Machine-learning estimates for materials that may not exist:

With ML-r2SCAN with HSE06 band edges, we obtain for Gd_Ca in CaO7P2Pd in Imma (remark: further charges may be stable; 4f levels left out) a transition level below conduction band (0/-1) of 0.3 eV. With ML-r2SCAN+rVV10 shifted to the HSE06 gap, we obtain for Al3ErI18LaPu in P-1 a Abbe number of 23. With ML-r2SCAN, we obtain for Sc3Mg2Nb in P4/mmm an interband ε2 (1.25 eV) of 28. Calculations on MnO6P2 in Pbcn with ML-r2SCAN+U shifted to the HSE06 gap yield an efficiency of an ideal solar cell 0.5 μm thick by direct absorption of 0 %. With ML-r2SCAN, we obtain for PdSbY in P63/mmc a wavelength (dip in reflectance) of 424 nm. Calculations on AgBaO14Sn3W2 in P-1 with ML-r2SCAN shifted to the HSE06 gap yield a birefringence at 589 nm of 0.7. With ML-r2SCAN, we obtain for LaRu2Si2Y in P4mm an interband ε2 (1.25 eV) of 20. With ML-r2SCAN+rVV10, we obtain for nickel ditelluride (0001) on BaTiSi3O9 (11-20) an interface dipole of -0.7 eV. With ML-r2SCAN+rVV10, we obtain for cesium (110) on zirconium triselenide (001) a shortest distance across of 3.4 Å. With ML-r2SCAN, we obtain for Al2Ba3In2 in Immm a reflectance (dip in reflectance) of 39 %. With ML-r2SCAN, we obtain for Pr4Y2Cu5Pd in Cmmm a reflectance (650 nm) of 62 %. With ML-r2SCAN+rVV10 with HSE06 band edges, we obtain for Cl_S in AuPS4 in P-1 (under the most favorable growth conditions for the defect) (remark: further charges may be stable) a formation energy with Fermi level at valence band top (charge 0) of 1.0 eV. Calculations on AgB3Ti2 in P-3m1 with ML-r2SCAN yield a density of 6.0 g/cm³. Calculations on HgSr in Pm-3m with ML-r2SCAN yield a colour CIELAB (L*) of 85. With ML-r2SCAN+rVV10 with HSE06 band edges, we obtain for the CsS (010)/ScAlN2 (110) [wurtzite (10-10)] heterojunction, lattice match 2 a conduction offset (film less substrate) of -1.2 eV. Calculations on the (20-1) surface of Ga4SiO8 in C2/m with ML-r2SCAN yield a filled surface states above valence top of 0.9 eV. With ML-r2SCAN+rVV10, we obtain for Cl4Ga in C2/m a hole density of states mass of 12 m_e. With ML-r2SCAN, we obtain for CeMg in Pm-3m a states at Fermi level of 1.2 per eV per atom. Calculations on Cu2HgS4Sb in C222 with ML-r2SCAN yield a cohesive energy with spin-orbit coupling of 3.0 eV/atom. With ML-r2SCAN, we obtain for Al2Ga20Hf3In6Ti9 in Pmmm an interband ε2 (0.75 eV) of 40. Calculations on Co9LaNi9Si4Sr in C2 with ML-r2SCAN yield a bulk over shear modulus of 2.3. Calculations on H_i in Li2S4SnSr in I-42m with ML-r2SCAN, against HSE06's band edges yield a defect's deepest level, from the nearer band edge of 1.3 eV. With ML-r2SCAN+rVV10 shifted to the HSE06 gap, we obtain for Gd2Se4Sr in Pnma an efficiency of an ideal solar cell 0.5 μm thick by direct absorption of 9 %. Calculations on As4Ba3 in Fdd2 with ML-r2SCAN yield a r2SCAN gap without the coupling of 0.7 eV. Calculations on Ag5Mg6Pd in Cm with ML-r2SCAN yield a lowest plasmon of 8 eV. With ML-r2SCAN, we obtain for YZrCoSi3 in I213 an elastic constant (C12) of 79 GPa. Calculations on AlFH3NO6P2 in P3 with ML-r2SCAN yield an electron polaron mass of 0.9 m_e. Calculations on H_O in OSe3Zr2 in Ibam with ML-r2SCAN+rVV10 with HSE06 band edges (remark: further charges may be stable) yield a transition level below conduction band (+1/0) of 0.0 eV. With ML-r2SCAN, we obtain for Al2Ga5Pd5Y3 in C2/m an elastic constant (C66) of 41 GPa. Calculations on BeCd8Te9 in Pccn with ML-r2SCAN + spin-orbit coupling yield a conduction spin splitting coefficient α of 0.001 eV Å. With ML-r2SCAN, we obtain for La8Ru2SnY3 in Pmc21 a bulk over shear modulus of 2.3. With ML-r2SCAN, we obtain for NbWNi14 in P4/mmm a Debye temperature of 459 K.